ML-r²SCAN predicts that Cu₄Au [I4/m, no. 87] has a density of states at the Fermi level of 0.277 per eV per atom.